Rough figures, taken from calculations and perturbed at random.

For Sn in place of Ge or Si at the interface of Si0.75Ge0.25 on Si(001) (1.69×10¹⁴ per cm²) (remark: the alloy is an ordered stand-in), the approximate r²SCAN energy change on moving the impurity from the main interface site to a substitutional site in the first silicon atomic layer is about 0.0 eV.
The approximate r2SCAN+rVV10 functional places the work of separation (WoS) for Pm-3m Cu3Au(111) on Pbcn Mo2C(010) at about 3.07 J m-2.
Checked the approximate r2SCAN+rVV10 with HSE06 band edges CBO (top layer relative to the bottom layer) for a SiH/Cu$_2$WS$_4$ van der Waals heterostructure and got 1.57 eV.
The approximate r²SCAN data give the Arrhenius activation energy for diffusion for diffusion of Pt-site Au via Pt vacancies in fcc platinum (Fm$\bar{3}$m) as 1.98 eV.
Applied to the Y$_\text{Ti}$–Al$_\text{Ti}$ pair in anatase (titanium dioxide), approximate HSE06 gives the metastable (-/2-) CTL above the VBM as about 1.14 eV.
In the case of the B$_\text{Ga}$–B$_\text{Ga}$ pair in hexagonal gallium nitride, the binding energy for neutral pair from neutral constituents (energy cost of separating the pair) from approximate HSE06 is about -0.51 eV.
